Approximate values from a learned model for real and hypothetical materials.

ML-r2SCAN+rVV10 gives orthorhombic Cs3Fe2SO3 [Cmce] (for T = 300 K) a lattice thermal conductivity κ_pure of isotopically pure material of 1.03 W m-1 K-1.